Rough figures, taken from calculations and perturbed at random.

The short answer is that the approximate HSE E_mig along [0 1 0] for diffusion of the F_O-V_O complex in θ-aluminum(III) oxide (C2/m, charge state +1) (remark: At the highest saddle the closed shell isn't the lowest electronic state) is 4.11 eV.
For interstitial Co (Co_i) diffusion in ordered ferroelectric Hf0.5Zr0.5O2 (Pc, charge state 0, unpaired electrons: 1), the E_mig along [1 0 0] expected from approximate HSE is 1.25 eV.
Checked the approximate HSE E_mig along [0 0 1] for interstitial Ta (Ta_i) diffusion in rutile germanium(IV) oxide (P42/mnm, charge state +3) and got about 3.12 eV.
In the approximate r²SCAN description of diffusion of the In_Zr-V_Zr complex in rock salt zirconium(III) nitride (Fm-3m), the migration barrier for 3D diffusion is 4.24 eV.
Modelling diffusion of the Ge_Co-V_Co complex in hcp cobalt metal (P63/mmc) with approximate r²SCAN, one finds that the migration barrier for 3D diffusion is 0.59 eV.
As for interstitial Be (Be_i) diffusion in monoclinic zirconium(IV) oxide (P21/c, charge state +2), the E_mig along [0 0 1] with approximate r²SCAN comes out at about 0.5 eV.
In approximate r²SCAN, the migration barrier for 3D diffusion associated with Cr migration by the interstitial mechanism in ZnSe (F-43m, zinc-blende, charge +2, unpaired electrons: 4) is 0.92 eV.
We report the approximate r²SCAN migration barrier for 3D diffusion for Mg migration by the interstitial mechanism in Y2O3 (Ia-3, bixbyite, charge +2) as about 1.07 eV.
With the approximate HSE functional, the (0 0 1) in-plane migration barrier for interstitial Pt (Pt_i) diffusion in hexagonal boron nitride (P63/mmc, charge state 0) works out to 0.19 eV.
The approximate HSE functional places the E_mig along [0 1 0] for F migration by the vacancy mechanism in Al2O3 (C2/m, θ-phase, on O's site, paired with a vacancy of O, charge +3) (remark: The guest and the vacancy have formal charges of one sign, so they may repel, and be kept together only by the definition) at about 2.20 eV.
With approximate HSE, the (0 0 1) in-plane migration barrier for interstitial Zn (Zn_i) diffusion in rhombohedral lithium metatantalate (R3c, charge state +2) is 1.79 eV.
The entry for diffusion of the N_O-V_O complex in rutile tin(IV) oxide (P42/mnm, charge state +1) records the approximate HSE E_mig along [0 0 1] as about 2.35 eV.
Within approximate r²SCAN, the migration barrier for 3D diffusion for diffusion of the Ge_Au-V_Au complex in fcc gold (Fm-3m) comes to 0.95 eV.
We consider diffusion of the Nb_Rh-V_Rh complex in fcc elemental rhodium (Fm-3m), for which the approximate r²SCAN migration barrier for 3D diffusion is about 1.5 eV.
System: diffusion of the C_O-V_O complex in bixbyite yttrium sesquioxide (Ia-3, charge state -2) (remark: At the highest saddle the closed shell isn't the lowest electronic state); functional: approximate HSE; migration barrier for 3D diffusion: about 2.13 eV.
The (0 0 1) in-plane migration barrier obtained with approximate r²SCAN for interstitial Li (Li_i) diffusion in hexagonal boron nitride (P63/mmc, charge state +1) is about 0.84 eV.
The entry for In migration by the interstitial mechanism in Sc2O3 (Ia-3, bixbyite, charge +3) records the approximate HSE migration barrier for 3D diffusion as about 1.1 eV.
